crystal & method & remark & estimated Tauc band gap [eV] \\
\hline
melt-quenched amorphous Si$_{35.7}$Y$_{2.3}$O$_{36.6}$N$_{25.4}$ & ML-r2SCAN with HSE06's shift & a learned potential made the glass; this method failed a lab check & 5.03 \\
amorphous Te36Zr33Ti31 oxide & ML-r2SCAN with HSE06's shift & a learned potential made the glass; this method failed a lab check & 3.85 \\
melt-quenched amorphous Hf-Lu-Si-Al-O (cation ratio Hf:Lu:Si:Al = 60:20:14:6) & ML-r2SCAN with HSE06's shift & a learned potential made the glass; this method failed a lab check & 5.65 \\
amorphous Bi45Ge18Se34P3 & ML-r2SCAN with HSE06's shift & a learned potential made the glass; this method failed a lab check & 0.70 \\
amorphous P39Ta36Si25 oxide & ML-r2SCAN with HSE06's shift & a learned potential made the glass; this method failed a lab check & 4.96 \\
melt-quenched amorphous silver-lanthanum-selenium-sulfur (32 at.% Ag, 14 at.% La, 32 at.% Se and 22 at.% S) & ML-r2SCAN with HSE06's shift & a learned potential made the glass; this method failed a lab check & 1.60 \\
melt-quenched amorphous Si-Ta-Zr-O (cation ratio Si:Ta:Zr = 72:19:9) & ML-r2SCAN with HSE06's shift & a learned potential made the glass; this method failed a lab check & 5.46 \\
melt-quenched amorphous Sn-B-Zn-O (cation ratio Sn:B:Zn = 63:31:6) & ML-r2SCAN with HSE06's shift & a learned potential made the glass; this method failed a lab check & 2.84 \\